formula & symmetry & theory & remark & highest optical phonon frequency at Γ [1/cm] \\
\hline
La2Zn(SO4)2(TeO3)2 & P-1 & ML-DFT-r2SCAN & without LO-TO splitting & 1150 \\
LaMgO(BO3) & Pnma & ML-DFT-r2SCAN & without LO-TO splitting & 1369 \\
FeVO$_2$(OH)$_2$ & Pm & ML-r2SCAN+U & without LO-TO splitting & 3254 \\
La$_3$Nb$_2$Ge$_6$ & I4/mmm & ML-DFT-r2SCAN & without LO-TO splitting & 243 \\
Cs2Ba2Ca2Ti3O11 & C2 & ML-r2SCAN+rVV10 & without LO-TO splitting & 803 \\
Li$_5$BiO & P2$_1$2$_1$2$_1$ & ML-DFT-HSE06 & without LO-TO splitting & 621 \\
Ba$_2$GeO$_4$ (barium orthogermanate) & P4$_1$22 & ML-DFT-HSE06 & without LO-TO splitting & 749 \\
Sc$_2$HfTe$_5$ & Cmcm & ML-DFT-r2SCAN & without LO-TO splitting & 251 \\